Within ML-r2SCAN, Sr2Hf3ZnN6 (space group Pmm2) is found to have a K_0 of 157 GPa.
SrCu3Si (space group I4mm, No. 107) was studied in ML-r2SCAN, where its K_0 equals 80 GPa.
Within ML-r2SCAN, In3Sn2Ge4Ir4Rh2 (space group C2/m, No. 12) is found to have a K_0 of 143 GPa.
Within ML-r2SCAN, La3Hf10Ta2Sn35 (space group R3m) is found to have a K_0 of 81 GPa.